amorphous Ti0.9In0.1O1.95 on GaN was studied in ML-r2SCAN with hybrid band edges (remark: a learned potential made the glass; this method failed a lab check), where its conduction band step from GaN to Ti0.9In0.1O1.95 equals 0.54 eV.
Within ML-r2SCAN with hybrid band edges, In0.9Ba0.1O1.05N0.26 on a 4H-SiC substrate (remark: a learned potential made the glass; this method failed a lab check) is found to have a conduction band step from 4H-SiC to In0.9Ba0.1O1.05N0.26 of -1.85 eV.
Ti0.1Hf0.9O2 on a 3C-SiC substrate was studied in ML-r2SCAN with hybrid band edges (remark: a learned potential made the glass; this method failed a lab check), where its conduction band step from 3C-SiC to Hf0.9Ti0.1O2 equals 1.99 eV.
La0.8Ta0.2O1.7 on a 1L-WS2 substrate was studied in ML-r2SCAN with hybrid band edges (remark: a learned potential made the glass; this method failed a lab check), where its conduction band step from WS2 to La0.8Ta0.2O1.7 equals 3.29 eV.
Within ML-r2SCAN with hybrid band edges, Sr0.6La0.4O0.87N0.22 on an InGaAs2 substrate (remark: a learned potential made the glass; this method failed a lab check) is found to have a conduction band step from InGaAs2 to Sr0.6La0.4O0.87N0.22 of 1.44 eV.
Within ML-r2SCAN with hybrid band edges, Ba0.8Si0.2O1.2 on a 4H-SiC substrate (remark: a learned potential made the glass; this method failed a lab check) is found to have a conduction band step from 4H-SiC to Ba0.8Si0.2O1.2 of 0.34 eV.
Within ML-r2SCAN with hybrid band edges, Si0.6Nb0.4O2.2 on a 4H-SiC substrate (remark: a learned potential made the glass; this method failed a lab check) is found to have a conduction band step from 4H-SiC to Si0.6Nb0.4O2.2 of 0.69 eV.
amorphous Ti0.6Sc0.4O1.31N0.33 on 4H-SiC was studied in ML-r2SCAN with hybrid band edges (remark: a learned potential made the glass; this method failed a lab check), where its conduction band step from 4H-SiC to Ti0.6Sc0.4O1.31N0.33 equals -0.64 eV.
Within ML-r2SCAN with hybrid band edges, NdNbO4 on an InAlAs2 substrate (remark: a learned potential made the glass; this method failed a lab check; 4f levels left out) is found to have a conduction band step from InAlAs2 to NdNbO4 of 1.09 eV.
SrO on a 1L-MoSe2 substrate was studied in ML-r2SCAN with hybrid band edges (remark: a learned potential made the glass; this method failed a lab check), where its conduction band step from MoSe2 to SrO equals 2.43 eV.
ScTaO4 on an InP substrate was studied in ML-r2SCAN with hybrid band edges (remark: a learned potential made the glass; this method failed a lab check), where its conduction band step from InP to ScTaO4 equals 2.25 eV.
Within ML-r2SCAN with hybrid band edges, Ca0.2Mg0.8O on a 1L-WS2 substrate (remark: a learned potential made the glass; this method failed a lab check) is found to have a conduction band step from WS2 to Mg0.8Ca0.2O1 of 2.80 eV.
Within ML-r2SCAN with hybrid band edges, Ti0.5Y0.5O1.07N0.46 on an InP substrate (remark: a learned potential made the glass; this method failed a lab check) is found to have a conduction band step from InP to Ti0.5Y0.5O1.07N0.46 of 1.55 eV.
Within ML-r2SCAN with hybrid band edges, Y0.7Ti0.3O1.65 on an InGaP2 substrate (remark: a learned potential made the glass; this method failed a lab check) is found to have a conduction band step from InGaP2 to Y0.7Ti0.3O1.65 of 1.55 eV.
Hf0.5Sc0.5O1.5N0.17 on a Ge substrate was studied in ML-r2SCAN with hybrid band edges (remark: a learned potential made the glass; this method failed a lab check), where its conduction band step from Ge to Hf0.5Sc0.5O1.5N0.17 equals 2.41 eV.
Ga2Sn2O7 on a 1L-MoS2 substrate was studied in ML-r2SCAN with hybrid band edges (remark: a learned potential made the glass; this method failed a lab check), where its conduction band step from MoS2 to Ga2Sn2O7 equals -0.98 eV.
Within ML-r2SCAN with hybrid band edges, P2O5 on a Ge substrate (remark: a learned potential made the glass; this method failed a lab check) is found to have a conduction band step from Ge to P2O5 of 4.52 eV.
Al0.6Si0.4O1.7 on a GaSb substrate was studied in ML-r2SCAN with hybrid band edges (remark: a learned potential made the glass; this method failed a lab check), where its conduction band step from GaSb to Al0.6Si0.4O1.7 equals 3.13 eV.
Within ML-r2SCAN with hybrid band edges, Lu0.9Zn0.1O1.45 on a 4H-SiC substrate (remark: a learned potential made the glass; this method failed a lab check) is found to have a conduction band step from 4H-SiC to Lu0.9Zn0.1O1.45 of -0.20 eV.
Within ML-r2SCAN with hybrid band edges, ErPrO3 on a GaN substrate (remark: a learned potential made the glass; this method failed a lab check; 4f levels left out) is found to have a conduction band step from GaN to ErPrO3 of 1.42 eV.
Within ML-r2SCAN with hybrid band edges, amorphous Si0.7Er0.3O1.59N0.18 on GaN (remark: a learned potential made the glass; this method failed a lab check; 4f levels left out) is found to have a conduction band step from GaN to Si0.7Er0.3O1.59N0.18 of 3.11 eV.
Within ML-r2SCAN with hybrid band edges, Be2Tm2O5 on a 4H-SiC substrate (remark: a learned potential made the glass; this method failed a lab check; 4f levels left out) is found to have a conduction band step from 4H-SiC to Be2Tm2O5 of 0.86 eV.
amorphous Sr0.6Zr0.4O1.4 on GaN was studied in ML-r2SCAN with hybrid band edges (remark: a learned potential made the glass; this method failed a lab check), where its conduction band step from GaN to Sr0.6Zr0.4O1.4 equals 1.67 eV.
Zn0.7Sc0.3O1.09Ba0.27 on a 4H-SiC substrate was studied in ML-r2SCAN with hybrid band edges (remark: a learned potential made the glass; this method failed a lab check), where its conduction band step from 4H-SiC to Zn0.7Sc0.3O1.09Ba0.27 equals -0.79 eV.
GaYO3 on a GaN substrate was studied in ML-r2SCAN with hybrid band edges (remark: a learned potential made the glass; this method failed a lab check), where its conduction band step from GaN to GaYO3 equals 0.98 eV.
Within ML-r2SCAN with hybrid band edges, B0.8Sc0.2O1.5 on a 4H-SiC substrate (remark: a learned potential made the glass; this method failed a lab check) is found to have a conduction band step from 4H-SiC to B0.8Sc0.2O1.5 of 2.68 eV.
Within ML-r2SCAN with hybrid band edges, LaN0.27O1.09 on a 1L-WSe2 substrate (remark: a learned potential made the glass; this method failed a lab check) is found to have a conduction band step from WSe2 to La1O1.09N0.27 of 2.25 eV.
Within ML-r2SCAN with hybrid band edges, amorphous Zr0.9Ta0.1O2.05 on monolayer MoSe2 (remark: a learned potential made the glass; this method failed a lab check) is found to have a conduction band step from MoSe2 to Zr0.9Ta0.1O2.05 of 1.34 eV.
SnZrO4 on a GaSb substrate was studied in ML-r2SCAN with hybrid band edges (remark: a learned potential made the glass; this method failed a lab check), where its conduction band step from GaSb to SnZrO4 equals 0.42 eV.
Hf0.8Ta0.2O2.1 on an InAs substrate was studied in ML-r2SCAN with hybrid band edges (remark: a learned potential made the glass; this method failed a lab check), where its conduction band step from InAs to Hf0.8Ta0.2O2.1 equals 3.18 eV.
Within ML-r2SCAN with hybrid band edges, Er0.5Si0.5O1.27N0.32 on a GaN substrate (remark: a learned potential made the glass; this method failed a lab check; 4f levels left out) is found to have a conduction band step from GaN to Er0.5Si0.5O1.27N0.32 of 2.38 eV.
Pr0.6Al0.4O1.5 on a GaN substrate was studied in ML-r2SCAN with hybrid band edges (remark: a learned potential made the glass; this method failed a lab check; 4f levels left out), where its conduction band step from GaN to Pr0.6Al0.4O1.5 equals 1.86 eV.